Approximate values from a learned model for real and hypothetical materials (not first-principles results):

Calculations on the tetragonal Ba2LaScO5(111) surface (I4/mcm) with ML-r²SCAN yield an E_vac − E_VBM of 4.06 eV.
With ML-HSE06, we obtain for Gd(TeO3)F (P21/m) a predicted E_g of 4.67 eV.
Calculations on the B_Rh + Rh_B antisite pair in tetragonal CaRhB (P4/nmm) (charge: 0) with ML-r²SCAN yield a total energy change on exchanging the positions of two nearby atoms of 3.52 eV.
With ML-r²SCAN+rVV10, we obtain for orthorhombic CaAg(001) deposited on orthorhombic barium carbonate (100) (remark: this method failed a lab check) an interface separation energy of 0.73 J m-2.